Estimates, from a fitted model

# ML-estimated electron work function [eV]; ML-estimated energy of formation [eV/atom]; ML-estimated mean atomic volume [Å³]; ML-estimated polycrystalline bulk modulus [GPa]
InSeBr, 5.12, -0.82, 30.2, 20
Hg3GeBr2 [Fddd, orthorhombic], 4.75, -0.39, 29.0, 22
Tl2S3, 4.49, -0.24, 25.8, 24
Mg2C, 3.80, -0.06, 13.51, 100
Y2Fe5, 3.17, -0.10, 16.19, 100
PdBr, 5.05, -0.36, 22.7, 32
Cu3PS3, 5.17, -0.31, 17.50, 47
Cs3Er2H9, 2.85, -0.46, 19.69, 18
La0.69Sr0.31B6, 2.53, -0.49, 10.28, 170
C0.95O0.05H6NSnCl3, 4.82, -0.54, 14.80, 12
Zn1.11Sn0.89N2, 4.59, -0.16, 13.13, 140
Zr0.98O0.02, 3.89, -0.16, 23.0, 100
BaCl4Cu, 5.48, -1.85, 26.0, 27
BiSeCl [P6_3mc, hexagonal], 5.32, -0.66, 28.1, 30
BaCo3O, 2.59, -0.80, 15.16, 100
Ta0.98Nb0.02S2, 5.85, -1.18, 19.47, 55
ZrSe0.4S1.6, 5.29, -1.72, 23.1, 38
AlInSe3, 5.05, -0.89, 26.6, 34
Ag8Ge, 4.35, 0.02, 16.99, 100